LaMgO₅V in P2₁/c
functional: ML-r2SCAN+U
heat of formation: -3.12 eV atom⁻¹

AuBa₈Rh₂(401) surface in C2/m
functional: ML-r2SCAN+rVV10
work function Φ: 2.36 eV

4H-SiC channel with an amorphous Zr₀.₇Sn₀.₃O₂ dielectric
functional: ML-r2SCAN with hybrid band edges
remark: a learned potential made the glass; this method failed a lab check
conduction-edge offset (Zr₀.₇Sn₀.₃O₂ minus 4H-SiC): -0.29 eV

bilayer Sn₂Sb₂Se₅
functional: ML-r2SCAN+rVV10
remark: this method failed a lab check
work of separation: 0.324 J/m^2

B₄GeN₂Pt₄Sr₂Zn₁₅ in P2/m
functional: ML-r²SCAN
ρ(300 K): 39.0 μΩ-cm

CuBeMo2P3 in Pmm2
functional: ML-r²SCAN
estimated E_gap: 0.00 eV

TiW3Si2 in F222
functional: ML-r²SCAN
heat of formation: -0.33 eV atom⁻¹

KN₃Zr₂ in I4/mmm
functional: ML-r²SCAN
conduction-band effective mass: 0.41 m0